Within ML-r²SCAN+rVV10, the (110) Zn3Te2Se surface (space group Imm2, No. 44) is found to have an ionisation energy of 5.62 eV. The (10-12) surface of RbBaTiTaO6 (space group P63) was studied in ML-r2SCAN meta-GGA, where its ionisation energy equals 5.57 eV. Within ML-r²SCAN+rVV10, the (001) Li4GdSbO6 surface (space group C2, No. 5) is found to have an ionisation energy of 4.88 eV. the (101) LaBO3 surface (space group Pnma, No. 62) was studied in ML-r²SCAN+rVV10, where its ionisation energy equals 5.76 eV. The (10-3) surface of In2H2SO (space group C2) was studied in ML-r²SCAN+rVV10, where its ionisation energy equals 5.81 eV. the (100) Gd2Ge2O7 surface (space group Pnma, No. 62) was studied in ML-r2SCAN meta-GGA, where its ionisation energy equals 6.98 eV. Within ML-r2SCAN meta-GGA, the (010) ScLaCr2O6 surface (space group Pmn21, No. 31) is found to have an ionisation energy of 4.92 eV. The (120) surface of SnTePd3W3O16 (space group Cmm2) was studied in ML-r2SCAN meta-GGA, where its ionisation energy equals 6.71 eV. The (201) surface of Y2HfN2Se2 (space group C2/m) was studied in ML-r2SCAN meta-GGA, where its ionisation energy equals 5.20 eV. Within ML-DFT (PBEsol), the (102) BiTa3O9 surface (space group P21, No. 4) is found to have an ionisation energy of 6.72 eV. the (010) POCl3 surface (space group Pnma, No. 62) was studied in ML-r²SCAN+rVV10, where its ionisation energy equals 7.87 eV. Within ML-r²SCAN+rVV10, the (010) surface of RbMgBi (space group Pnma) is found to have an ionisation energy of 3.04 eV. the (110) RbTiF4 surface (space group P4/nmm, No. 129) was studied in ML-r2SCAN meta-GGA, where its ionisation energy equals 3.30 eV. Within ML-r²SCAN+D4, the (001) surface of Lu2SCl4 (space group C2) is found to have an ionisation energy of 7.54 eV. Within ML-r²SCAN+rVV10, the (10-13) GdYBr2O2 surface (space group P-3m1, No. 164) is found to have an ionisation energy of 6.62 eV. Within ML-r²SCAN+rVV10, the (101) KBa4Sr3Bi3Te3 surface (space group P21/m, No. 11) is found to have an ionisation energy of 3.14 eV. The (21-1) surface of Zr8ZnFe7S3O21 (space group P-1) was studied in ML-r²SCAN+U, where its ionisation energy equals 4.48 eV. Within ML-r2SCAN meta-GGA, the (-311) BiMg3Al5Te9 surface (space group P1, No. 1) is found to have an ionisation energy of 5.44 eV. Within ML-r²SCAN+rVV10, the (10-1) Rb2CeAg2S4 surface (space group C2/m, No. 12) is found to have an ionisation energy of 4.32 eV. the (100) CaZnBi8O18 surface (space group P2/c, No. 13) was studied in ML-r²SCAN+rVV10, where its ionisation energy equals 5.65 eV. the (001) Na2Zn3Fe5O10 surface (space group P-1, No. 2) was studied in ML-r²SCAN+U+rVV10, where its ionisation energy equals 3.63 eV. Within ML-r2SCAN meta-GGA, the (110) Ga2GeO5 surface (space group Pnnm, No. 58) is found to have an ionisation energy of 7.91 eV. Within ML-r2SCAN meta-GGA, the (001) surface of V2CoRhGe2 (space group Pm) is found to have an ionisation energy of 4.37 eV. Within ML-r2SCAN meta-GGA, the (010) BeCd7Se7S surface (space group P1, No. 1) is found to have an ionisation energy of 6.06 eV. the (13-3) SnV2O5(SeO3)2 surface (space group Cc, No. 9) was studied in ML-r²SCAN+rVV10, where its ionisation energy equals 7.67 eV. the (102) Li2BaSnSe4 surface (space group I-42m, No. 121) was studied in ML-r²SCAN+rVV10, where its ionisation energy equals 5.38 eV. the (11-1) Sr5Ge2N6 surface (space group C2/c, No. 15) was studied in ML-r2SCAN meta-GGA, where its ionisation energy equals 2.54 eV. The (11-20) surface of MgBeZn4Hg4S10 (space group P3m1) was studied in ML-r2SCAN meta-GGA, where its ionisation energy equals 5.97 eV. The (20-1) surface of SnNb2O7 (space group C2/c) was studied in ML-r2SCAN meta-GGA, where its ionisation energy equals 7.91 eV. Within ML-r2SCAN meta-GGA, the (001) Be2GaGeSiN5 surface (space group P21, No. 4) is found to have an ionisation energy of 6.19 eV. the (001) Ca6Bi3As surface (space group P21/c, No. 14) was studied in ML-r2SCAN meta-GGA, where its ionisation energy equals 3.55 eV. The (111) surface of CsRbAl4Zn2As6 (space group P42/nmc) was studied in ML-r2SCAN meta-GGA, where its ionisation energy equals 3.96 eV.